Lu2Ge2O7 (lutetium pyrogermanate) (P21/c, no. 14)
functional: ML-r2SCAN+U+rVV10
remark: without LO-TO splitting
highest optical phonon frequency at Γ: 954 1/cm

RbGaCl4 (Pnma)
functional: ML-r2SCAN+rVV10
m_h*: 5 mₑ

YBaIr2BeZn (Cm)
functional: ML-r2SCAN
estimated band gap: 0.0 eV

Na3GdNiSb5Os2 (P-42m)
functional: ML-HSE06
estimated band gap: 0.0 eV

Sc3FeC4 in contact with GaP(110)
functional: ML-r2SCAN
interface energy per unit area: -0.1 J m-2

IrV/a-HfO2 stack
functional: ML-r2SCAN
remark: a learned potential made the glass; this method failed a lab check
effective workfunction Φ_eff: 4.2 eV

MnAuGe2 (111) surface (P4/mmm, no. 123)
functional: ML-RPBE
energy of nitrogen adsorption with the revised Perdew–Burke–Ernzerhof (RPBE) functional: 0.9 eV

glassy Ga0.08Ge0.09S0.83
functional: ML-r2SCAN+D3
remark: a learned potential made the glass
estimated electronic gap not counting tail states: 2.0 eV